amorphous Sr/Ti-doped Ta2O5 (13 cation % Sr and 7 cation % Ti) | ML-r2SCAN with HSE06's shift (remark: a learned potential made the glass; this method failed a lab check) | estimated Tauc-plot optical bandgap: 4.58 eV
amorphous tin-lanthanum-selenium (31 at.% Sn, 17 at.% La and 52 at.% Se) | ML-r2SCAN with HSE06's shift (remark: a learned potential made the glass; this method failed a lab check) | estimated Tauc-plot optical bandgap: 1.34 eV
amorphous (Al0.73Bi0.27)2O3 | ML-r2SCAN with HSE06's shift (remark: a learned potential made the glass; this method failed a lab check) | estimated Tauc-plot optical bandgap: 4.05 eV
amorphous B54K28Si18 oxide | ML-r2SCAN with HSE06's shift (remark: a learned potential made the glass; this method failed a lab check) | estimated Tauc-plot optical bandgap: 6.73 eV
amorphous germanium-arsenic-tellurium-selenium (24 at.% Ge, 13 at.% As, 52 at.% Te and 11 at.% Se) | ML-r2SCAN with HSE06's shift (remark: a learned potential made the glass; this method failed a lab check) | estimated Tauc-plot optical bandgap: 0.71 eV
amorphous Ta-doped GeO2 (11 cation % Ta) | ML-r2SCAN with HSE06's shift (remark: a learned potential made the glass; this method failed a lab check) | estimated Tauc-plot optical bandgap: 5.05 eV
amorphous Al80Hf20 oxynitride with 15% N | ML-r2SCAN with HSE06's shift (remark: a learned potential made the glass; this method failed a lab check) | estimated Tauc-plot optical bandgap: 4.87 eV
non-crystalline Sc0.7B0.3O0.383N0.744 | ML-r2SCAN with HSE06's shift (remark: a learned potential made the glass; this method failed a lab check) | estimated Tauc-plot optical bandgap: 3.42 eV
non-crystalline Sr0.52Ca0.34B0.14O0.992N0.052 | ML-r2SCAN with HSE06's shift (remark: a learned potential made the glass; this method failed a lab check) | estimated Tauc-plot optical bandgap: 3.64 eV
amorphous Ga-Zn-Ta-O (cation ratio Ga:Zn:Ta = 60:22:18) | ML-r2SCAN with HSE06's shift (remark: a learned potential made the glass; this method failed a lab check) | estimated Tauc-plot optical bandgap: 4.05 eV
amorphous Ta-Ge-Y-Si-O (cation ratio Ta:Ge:Y:Si = 61:22:11:6) | ML-r2SCAN with HSE06's shift (remark: a learned potential made the glass; this method failed a lab check) | estimated Tauc-plot optical bandgap: 4.91 eV
amorphous Nb-Hf-O (cation ratio Nb:Hf = 53:47) | ML-r2SCAN with HSE06's shift (remark: a learned potential made the glass; this method failed a lab check) | estimated Tauc-plot optical bandgap: 4.29 eV
amorphous (Ti0.68Hf0.32)O2 | ML-r2SCAN with HSE06's shift (remark: a learned potential made the glass; this method failed a lab check) | estimated Tauc-plot optical bandgap: 4.11 eV
amorphous Ti32Sr9.6O28N30.4 | ML-r2SCAN with HSE06's shift (remark: a learned potential made the glass; this method failed a lab check) | estimated Tauc-plot optical bandgap: 3.04 eV
amorphous Ti71Y29 oxide | ML-r2SCAN with HSE06's shift (remark: a learned potential made the glass; this method failed a lab check) | estimated Tauc-plot optical bandgap: 4.20 eV
amorphous B-La-P-O (cation ratio B:La:P = 62:29:9) | ML-r2SCAN with HSE06's shift (remark: a learned potential made the glass; this method failed a lab check) | estimated Tauc-plot optical bandgap: 6.67 eV
amorphous Zr-Ge-B-O (cation ratio Zr:Ge:B = 71:16:13) | ML-r2SCAN with HSE06's shift (remark: a learned potential made the glass; this method failed a lab check) | estimated Tauc-plot optical bandgap: 5.20 eV
amorphous Sr18Te76S6 | ML-r2SCAN with HSE06's shift (remark: a learned potential made the glass; this method failed a lab check) | estimated Tauc-plot optical bandgap: 0.87 eV
amorphous tantalum-tellurium-sulfur (28 at.% Ta, 41 at.% Te and 31 at.% S) | ML-r2SCAN with HSE06's shift (remark: a learned potential made the glass; this method failed a lab check) | estimated Tauc-plot optical bandgap: 1.37 eV
amorphous germanium-silicon-arsenic (74 at.% Ge, 5 at.% Si and 21 at.% As) | ML-r2SCAN with HSE06's shift (remark: a learned potential made the glass; this method failed a lab check) | estimated Tauc-plot optical bandgap: 0.52 eV
amorphous W23.3Al9.5O33.6N33.6 | ML-r2SCAN with HSE06's shift (remark: a learned potential made the glass; this method failed a lab check) | estimated Tauc-plot optical bandgap: 3.10 eV
amorphous Sr55Al23B22 oxide | ML-r2SCAN with HSE06's shift (remark: a learned potential made the glass; this method failed a lab check) | estimated Tauc-plot optical bandgap: 5.07 eV
amorphous Hf-Ta-Al-O (cation ratio Hf:Ta:Al = 55:23:22) | ML-r2SCAN with HSE06's shift (remark: a learned potential made the glass; this method failed a lab check) | estimated Tauc-plot optical bandgap: 5.00 eV
amorphous Sn-In-Ge-O (cation ratio Sn:In:Ge = 72:17:11) | ML-r2SCAN with HSE06's shift (remark: a learned potential made the glass; this method failed a lab check) | estimated Tauc-plot optical bandgap: 2.26 eV
amorphous La-Ti-W-O (cation ratio La:Ti:W = 74:20:6) | ML-r2SCAN with HSE06's shift (remark: a learned potential made the glass; this method failed a lab check) | estimated Tauc-plot optical bandgap: 4.51 eV
amorphous Si19.5Ca13.8La9B5.2O9.5N43.1 | ML-r2SCAN with HSE06's shift (remark: a learned potential made the glass; this method failed a lab check) | estimated Tauc-plot optical bandgap: 3.64 eV
amorphous (Ge0.65Si0.2Ti0.15)O2 | ML-r2SCAN with HSE06's shift (remark: a learned potential made the glass; this method failed a lab check) | estimated Tauc-plot optical bandgap: 5.07 eV
amorphous Zr-Hf-Ba-O (cation ratio Zr:Hf:Ba = 62:29:9) | ML-r2SCAN with HSE06's shift (remark: a learned potential made the glass; this method failed a lab check) | estimated Tauc-plot optical bandgap: 5.21 eV
amorphous Hf72Ni28 oxide | ML-r2SCAN with HSE06's shift (remark: a learned potential made the glass; this method failed a lab check) | estimated Tauc-plot optical bandgap: 4.78 eV
amorphous Sn-Al-Ge-O (cation ratio Sn:Al:Ge = 58:31:11) | ML-r2SCAN with HSE06's shift (remark: a learned potential made the glass; this method failed a lab check) | estimated Tauc-plot optical bandgap: 2.84 eV
amorphous Zn-W-Ge-Si-O (cation ratio Zn:W:Ge:Si = 48:26:13:13) | ML-r2SCAN with HSE06's shift (remark: a learned potential made the glass; this method failed a lab check) | estimated Tauc-plot optical bandgap: 4.29 eV
amorphous Hf75Zr19Al6 oxynitride with 16% N | ML-r2SCAN with HSE06's shift (remark: a learned potential made the glass; this method failed a lab check) | estimated Tauc-plot optical bandgap: 4.00 eV